Estimates from a network trained on simulations for possibly hypothetical materials

Within ML-r²SCAN, a-Ge₀.₈₁Sc₀.₁₆B₀.₀₃OxNy (N/(N+O) = 0.47) (remark: a learned potential made the glass) is found to have a low-frequency dielectric constant of 11.6.
Within ML-r²SCAN, a film of Co₃Tl on a-SiO₂ (remark: a learned potential made the glass; this method failed a lab check) is found to have an effective metal work function of 3.96 eV.